Properties predicted by machine learning for materials that may not exist (not first-principles results).

Crystal; Method; Electron barrier [eV]
V(110) on a rock salt-structured KBr(110) substrate; ML-r2SCAN+rVV10 with HSE06 band edges; 1.06